Surrogate-model predictions

Task: estimate the surrogate HSE06 result for a hafnium vacancy defect adjacent to cobalt at an interstitial site in baddeleyite-type hafnium oxide.
Answer: binding energy of the complex (energy released on pairing) for Vac_Hf[-4] + Co_i[+1] -> (Vac_Hf-Co_i)[-3] 2.9 eV

Q: What does estimated HSE06 give for zirconium-site gallium adjacent to a native oxygen interstitial in monoclinic zirconia?
A: The binding energy of the complex (energy released on pairing) for neutral defects is 1.12 eV.

Task: estimate the estimated HSE06 result for substitutional germanium adjacent to sodium at an interstitial site in cubic diamond (carbon).
Answer: binding energy of the complex (energy released on pairing) for Ge_C[0] + Na_i[+1] -> (Ge_C-Na_i)[+1] -0.12 eV

Q: What does estimated HSE06 give for nitrogen-site selenium adjacent to nitrogen-site tellurium in AlN (aluminum nitride)?
A: The binding energy of the complex (energy released on pairing) for Se_N[+1] + Te_N[0] -> (Se_N-Te_N)[+1] is 0.22 eV.

Q: What does ML-predicted HSE06 give for substitutional palladium adjacent to copper at an interstitial site in Si (silicon)?
A: The binding energy of the complex (energy released on pairing) for Pd_Si[0] + Cu_i[+1] -> (Pd_Si-Cu_i)[+1] is 0.5 eV.

Q: What does estimated HSE06 give for cobalt at an interstitial site adjacent to copper at an interstitial site in MgO (magnesium oxide)?
A: The binding energy of the complex (energy released on pairing) for neutral defects is 1.03 eV.

Task: estimate the ML-HSE06 result for indium-site phosphorus adjacent to indium-site zinc in c-indium oxide.
Answer: binding energy of the complex (energy released on pairing) for Fermi level in the middle of the gap 1.11 eV

Q: What does surrogate HSE06 give for germanium-site lithium adjacent to germanium-site zirconium in alpha-quartz germanium dioxide?
A: The binding energy of the complex (energy released on pairing) for Li_Ge[+1] + Zr_Ge[+1] -> (Li_Ge-Zr_Ge)[+2] is 1.37 eV.

Q: What does ML-estimated HSE06 give for zirconium-site magnesium adjacent to hydrogen at an interstitial site in ordered Hf0.5Zr0.5O2 (Pc) (an ordered alloy)?
A: The binding energy of the complex (energy released on pairing) for Fermi level at the host's own trapped hole's level is 0.35 eV.

Q: What does ML-estimated HSE06 give for aluminum-site lanthanum adjacent to copper at an interstitial site in corundum (alumina)?
A: The binding energy of the complex (energy released on pairing) for La_Al[0] + Cu_i[-1] -> (La_Al-Cu_i)[-1] is 0.76 eV.

Q: What does ML-HSE06 give for carbon-site magnesium adjacent to carbon-site nitrogen in 3C-silicon carbide?
A: The binding energy of the complex (energy released on pairing) for Mg_C[+1] + N_C[+1] -> (Mg_C-N_C)[+2] is 0.17 eV.

Task: estimate the ML-HSE06 result for Cd on Ga's site next to F on O's site in β-Ga2O3 (C2/m).
Answer: binding energy of the complex (energy released on pairing) for Cd_Ga[0] + F_O[+1] -> (Cd_Ga-F_O)[+1] 0.42 eV

Q: What does ML-predicted HSE06 give for tellurium-site sulfur adjacent to cobalt at an interstitial site in CdTe (cadmium telluride)?
A: The binding energy of the complex (energy released on pairing) for S_Te[0] + Co_i[+1] -> (S_Te-Co_i)[+1] is 0.13 eV.

Q: What does ML-HSE06 give for silicon-site phosphorus adjacent to oxygen-site sulfur in α-quartz silica?
A: The binding energy of the complex (energy released on pairing) for Fermi level at the conduction band minimum is 1.2 eV.

Q: What does surrogate HSE06 give for silicon-site gallium adjacent to germanium-site niobium in zinc-blende Si0.5Ge0.5 (F-43m) (an ordered alloy)?
A: The binding energy of the complex (energy released on pairing) for Fermi level at the valence band maximum is 0.64 eV.

Q: What does surrogate HSE06 give for cobalt at an interstitial site adjacent to copper at an interstitial site in GaAs (gallium arsenide)?
A: The binding energy of the complex (energy released on pairing) for neutral defects is 0.69 eV.

Task: estimate the ML-estimated HSE06 result for tin-site silicon adjacent to sodium at an interstitial site in alpha-tin monoxide.
Answer: binding energy of the complex (energy released on pairing) for Fermi level at the valence band maximum 0.2 eV

Task: estimate the surrogate HSE06 result for gallium-site indium adjacent to a gallium vacancy defect in GaN (gallium nitride).
Answer: binding energy of the complex (energy released on pairing) for In_Ga[0] + Vac_Ga[-1] -> (In_Ga-Vac_Ga)[-1] 0.14 eV

Q: What does ML-estimated HSE06 give for tin-site aluminum adjacent to manganese at an interstitial site in cassiterite (tin dioxide)?
A: The binding energy of the complex (energy released on pairing) for Al_Sn[-1] + Mn_i[+2] -> (Al_Sn-Mn_i)[+1] is 1.6 eV.

Q: What does surrogate HSE06 give for zinc-site lithium adjacent to zinc-site silicon in ZnSe (zinc selenide)?
A: The binding energy of the complex (energy released on pairing) for neutral defects is 2.51 eV.

Task: estimate the estimated HSE06 result for Fe on B's site next to Mg on B's site in h-BN (P63/mmc).
Answer: binding energy of the complex (energy released on pairing) for neutral defects 1.16 eV

Q: What does ML-estimated HSE06 give for Mn on Si's site next to N on O's site in Si2N2O (Cmc21)?
A: The binding energy of the complex (energy released on pairing) for Mn_Si[-2] + N_O[-1] -> (Mn_Si-N_O)[-3] is -1.59 eV.

Q: What does ML-estimated HSE06 give for indium-site scandium adjacent to indium-site zinc in InP (indium phosphide)?
A: The binding energy of the complex (energy released on pairing) for neutral defects is -0.01 eV.